- C12H18BrNO3 (#4): ML-r2SCAN+rVV10 shear modulus μ 5.2 GPa
- Ti2VCN2 (#89): ML-DFT (r2SCAN) shear modulus μ 205 GPa
- AlReO4 (#109): ML-DFT (r2SCAN) shear modulus μ 129 GPa
- Ra2WRe2O12 (#2): ML-DFT (r2SCAN) shear modulus μ 14.4 GPa
- Zr8O3Cl2 (#12): ML-DFT (r2SCAN) shear modulus μ 53 GPa
- Lu2Hf2Bi2C (#15): ML-DFT (r2SCAN) shear modulus μ 43.9 GPa
- Ca4Co3NiAg4B8 (#129): ML-DFT (r2SCAN) shear modulus μ 60 GPa
- Ga4GeB (#11): ML-DFT (r2SCAN) shear modulus μ 30.8 GPa
- ScZn4Ge2 (#65): ML-DFT (r2SCAN) shear modulus μ 29.2 GPa
- ZrNb2Tc (#71): ML-DFT (r2SCAN) shear modulus μ 72 GPa
- RbAgMgTe2 (#36): ML-r2SCAN+rVV10 shear modulus μ 12.0 GPa
- VCoRhRu (#47): ML-DFT (r2SCAN) shear modulus μ 125 GPa